orthorhombic Mo2O20SnTiV4 in Cmcm, orthorhombic by ML-r2SCAN+rVV10, without spin-orbit coupling, averaged at 300 K, over all directions => average effective mass of holes 4 m_0
orthorhombic Be3HfO9Ti2 in Pnma, orthorhombic by ML-DFT (r2SCAN) => effective hole mass 2.9 m_0
monoclinic BiK3La2Te6 in C2/m, monoclinic by ML-r2SCAN+rVV10 => effective hole mass 1.6 m_0
Bi12MnO20 in I23 by ML-r2SCAN, averaged at 300 K, over all directions => average effective mass of holes 4 m_0
cubic Ba2GaNbO6 in Fm-3m, cubic by ML-DFT (r2SCAN) => effective hole mass 2.0 m_0
monoclinic C13H9BrN2O2 in P21, monoclinic by ML-r2SCAN+rVV10 => effective hole mass 8 m_0
trigonal As8B9Ge4N9Si4 in P3m1, trigonal by ML-DFT (r2SCAN) => effective hole mass 0.4 m_0
monoclinic In3Lu3S12Sb2 in P21, monoclinic by ML-HSE06 with spin-orbit coupling where it matters, averaged at 300 K, over all directions => HSE06 mean hole effective mass m_h* 1.8 m_0
orthorhombic Er2HfS5 in Pnma, orthorhombic by ML-DFT (r2SCAN) => effective hole mass 0.7 m_0
orthorhombic Cs2O4PaRb in Fdd2, orthorhombic by ML-DFT (r2SCAN) => effective hole mass 2.7 m_0
H15C26N3O11F22 in P-1 by ML-r2SCAN+rVV10 => effective hole mass 15 m_0
triclinic AsCs8Mo3O16 in P1, triclinic by ML-r2SCAN+U => effective hole mass 21 m_0